Surrogate-model predictions

Crystal, Functional, Remark, Work of separation per unit area [J m⁻²]
PdHg(101) on top of RbLuS₂(101̄1), estimated r2SCAN+rVV10, this method failed a lab check: work of separation, 0.48